Surrogate-model predictions

Formula	Space group	System	Functional	Result
In2O3	Ia-3	Cu migration by the vacancy mechanism, bixbyite, on In's site, paired with a vacancy of In, charge -4	estimated HSE06	migration barrier 1.89 eV
wurtzite AlN	-	interstitially diffusing Ag in charge state 0	ML-estimated r2SCAN	energy barrier for diffusion (excluding formation) 0.57 eV
ZrSiO4	I41/amd	Zn migration by the interstitial mechanism, zircon-type, charge +2	ML-HSE06	migration energy 0.09 eV
SiC	F-43m	Ba(i)(+2), 3C	ML-estimated r2SCAN	migration enthalpy 2.24 eV
MgO	-	Mg-site Nb with an adjacent Mg vacancy carrying total charge +1, rock-salt	surrogate HSE06	diffusion barrier 3.56 eV
Y2O3	-	Cd on the Y site paired with a Y vacancy carrying total charge -3, bixbyite	surrogate HSE06	migration barrier 2.56 eV
ZnTe	-	0 state of the Ru interstitial, zinc-blende	surrogate r2SCAN	rate-limiting migration barrier 0.88 eV
bulk 2H-WSe2	-	Re atom at an interstitial site [+3]	estimated HSE06	migration energy 1.53 eV
β-Ga2O3	-	diffusing Cr interstitials in charge state +2	ML-r2SCAN	hopping barrier for long-range diffusion 0.73 eV
tetragonal ZrO2	-	+1 state of interstitial Co atoms	surrogate HSE06	migration enthalpy 1.99 eV
SnO2	P42/mnm	Fe on Sn moving with a neighbouring V_Sn in the 0 charge state, rutile	estimated r2SCAN	migration barrier 3.5 eV
WS2	P63/mmc	Zr migration by the interstitial mechanism, bulk 2H, charge +4	estimated r2SCAN	rate-limiting migration barrier 1.58 eV
MoS2	P63/mmc	interstitial phosphorus diffusion, bulk 2H, charge +5	ML-predicted r2SCAN	migration barrier 1.63 eV
GaAs	-	interstitial Co in the 0 charge state, zinc-blende	surrogate HSE06	migration barrier 0.3 eV
BAs	-	Sr_B–V_B pair, q = +2, zinc-blende	ML-r2SCAN	kinetic barrier to long-range diffusion 3.77 eV
Si	Fd-3m	vanadium migration by the vacancy mechanism, diamond-cubic, on Si's site, paired with a vacancy of Si, charge -2	ML-r²SCAN	migration barrier 1.7 eV
Ge	-	vacancy-assisted Mo on Ge sites (with V_Ge) with charge -1, diamond-cubic	ML-estimated r2SCAN	migration enthalpy 1.44 eV
CaF2	-	Sb interstitial with charge +5, fluorite-type	surrogate r2SCAN	migration barrier 3.02 eV
rhombohedral YOF	-	Ti(i) carrying total charge +4	ML-predicted HSE06	migration barrier 1.96 eV
Al2O3	R-3c	Sb in interstitial configuration, q = +3, corundum	ML-predicted r2SCAN	migration barrier 3.08 eV
HfZrO4	Pc	migration of interstitial magnesium, ordered ferroelectric, charge 0	surrogate HSE06	kinetic barrier to long-range diffusion 1.78 eV
ZnO	P63mc	interstitial As diffusion, wurtzite, charge +5	ML-HSE06	migration barrier 2.01 eV
SiO2	P3221	interstitial Fe, q = +3, α-quartz	ML-HSE06	activation energy for migration 0.2 eV
zinc-blende ZnS	-	Zr_int [+1]	ML-HSE06	rate-limiting migration barrier 1.41 eV
GaP	F-43m	interstitial Hf diffusion, zinc-blende, charge 0	ML-predicted r2SCAN	migration barrier 1.49 eV
zinc-blende AlAs	-	N in interstitial configuration in the +2 charge state	ML-predicted r2SCAN	activation energy for migration 1.62 eV
hcp Ru	-	vacancy-assisted B on Ru sites (with V_Ru)	ML-predicted r2SCAN	long-range migration barrier 1.56 eV
GeO2	-	-2 state of Se in interstitial configuration, α-quartz	ML-predicted r2SCAN	activation energy for migration 0.75 eV
Cu2O	Pn-3m	Mn_i(0), cuprite	ML-predicted r2SCAN	migration barrier 0.47 eV
hexagonal La2O3	-	+1 state of Cl(O) diffusing via V(O)	ML-predicted r2SCAN	long-range migration barrier 2.63 eV
SrTiO3	I4/mcm	F atom at an interstitial site in charge state -1, tetragonal	estimated r2SCAN	kinetic barrier to long-range diffusion 1.02 eV
rhombohedral LaAlO3	-	B(i) carrying total charge -1	estimated r2SCAN	migration barrier 1.84 eV